Surrogate-model predictions

Fm-3m NiSi2(111) on P63mc GaN(10-10) / ML-predicted r2SCAN+rVV10 (remark: this method failed a lab check: work of separation) / work of separation per unit area 2.2 J/m2
monoclinic NbSb2(20-1)/cubic LaMg(100) / ML-predicted r2SCAN+rVV10 / work of separation per unit area 2.21 J/m2
tetragonal NbGa3(001)/orthorhombic Ca2Ge(001) / ML-predicted r2SCAN+rVV10 (remark: this method failed a lab check: work of separation) / work of separation per unit area 1.49 J/m2
monoclinic HfSe3(001)/monoclinic BiO2(100) / ML-predicted r2SCAN+rVV10 / work of separation per unit area 0.23 J/m2
cubic Pt(110)/tetragonal CuInTe2(110) / ML-predicted r2SCAN+rVV10 (remark: this method failed a lab check: work of separation) / work of separation per unit area 2.54 J/m2
rhombohedral Zr3O(0001)/cubic Ta(110) / ML-predicted r2SCAN+rVV10 / work of separation per unit area 4.57 J/m2
hexagonal SrAgP(10-10)/rhombohedral RbErS2(10-14) / ML-predicted r2SCAN+rVV10 / work of separation per unit area 0.68 J/m2
rhombohedral LaAlO3(11-20)/orthorhombic Ba2ZnBi2(011) / ML-predicted r2SCAN+rVV10 / work of separation per unit area 1.07 J/m2
Fm-3m Ag(100) on Cmcm InVO4(001) / ML-predicted r2SCAN+rVV10 (remark: this method failed a lab check: work of separation) / work of separation per unit area 1.66 J/m2
cubic YH2(111)/hexagonal BN(0001) / ML-predicted r2SCAN+rVV10 (remark: this method failed a lab check: work of separation) / work of separation per unit area 0.31 J/m2
cubic LuS(100)/orthorhombic Sb2Se3(100) / ML-predicted r2SCAN+rVV10 (remark: this method failed a lab check: work of separation) / work of separation per unit area 0.93 J/m2
cubic AgI(110)/hexagonal CdS(11-20) / ML-predicted r2SCAN+rVV10 / work of separation per unit area 0.29 J/m2
C2/m AlWO4(20-1) on I-42d CuGaSe2(101) / ML-predicted r2SCAN+rVV10 / work of separation per unit area 0.82 J/m2
Tl(0001) on In2O3(01−12) (corundum structure) / ML-predicted r2SCAN+rVV10 (remark: this method failed a lab check: a work of adhesion's change between two substrates) / interface separation energy 0.92 J/m2
Pd(111) coating on HfN(110) (rock salt structure) / ML-predicted r2SCAN+rVV10 (remark: this method has passed no lab check, and failed one on pairs that react) / interface separation energy 4.21 J/m2
rhombohedral HgIn(01-12)/rhombohedral Cs2O(0001) / ML-predicted r2SCAN+rVV10 (remark: this method failed a lab check: work of separation) / work of separation per unit area 0.49 J/m2
trigonal PtTe2(0001)/orthorhombic HfGe2(001) / ML-predicted r2SCAN+rVV10 / work of separation per unit area 0.94 J/m2
cubic Al(100)/orthorhombic KAuO2(010) / ML-predicted r2SCAN+rVV10 (remark: this method failed a lab check: work of separation) / work of separation per unit area 0.25 J/m2
cubic ScSe(100)/hexagonal PbI2(0001) [4H polytype] / ML-predicted r2SCAN+rVV10 (remark: this method failed a lab check: work of separation) / work of separation per unit area 0.36 J/m2
R-3m MoB2(01-12) on Fm-3m LaS(100) / ML-predicted r2SCAN+rVV10 / work of separation per unit area 2 J/m2
cubic NbC(100)/tetragonal TaAs(101) / ML-predicted r2SCAN+rVV10 / work of separation per unit area 1.77 J/m2
tetragonal BaTiO3(100)/tetragonal KrF2(112) / ML-predicted r2SCAN+rVV10 / work of separation per unit area 1.01 J/m2
tetragonal AuBr(001)/orthorhombic ZnCl2(100) / ML-predicted r2SCAN+rVV10 / work of separation per unit area 0.21 J/m2
cubic Al(111)/cubic SrHg(111) / ML-predicted r2SCAN+rVV10 / work of separation per unit area 1.45 J/m2
hexagonal TaB2(0001)/rhombohedral RbHoS2(0001) / ML-predicted r2SCAN+rVV10 (remark: this method failed a lab check: work of separation) / work of separation per unit area 0.42 J/m2
P-3m1 NiTe2(0001) on Fm-3m ZrN(100) / ML-predicted r2SCAN+rVV10 / work of separation per unit area 1.47 J/m2
hexagonal Mg(10-10)/tetragonal CuMnAs(100) / ML-predicted r2SCAN+rVV10 / work of separation per unit area 1.66 J/m2
cubic Co2FeAl(110)/cubic CdO(100) / ML-predicted r2SCAN+rVV10 (remark: this method failed a lab check: work of separation) / work of separation per unit area 1.75 J/m2
Fm-3m Pb(100) on Fm-3m Na2O(111) / ML-predicted r2SCAN+rVV10 (remark: this method failed a lab check: work of separation) / work of separation per unit area 0.43 J/m2
tetragonal Ti5Si4(001)/cubic Ag2O(100) / ML-predicted r2SCAN+rVV10 (remark: this method failed a lab check: work of separation) / work of separation per unit area 4.94 J/m2
tetragonal Ta2B(101)/orthorhombic K2SO4(001) / ML-predicted r2SCAN+rVV10 (remark: this method failed a lab check: work of separation) / work of separation per unit area 0.69 J/m2
hexagonal WSe2(0001)/rhombohedral KBiS2(11-20) / ML-predicted r2SCAN+rVV10 / work of separation per unit area 0.33 J/m2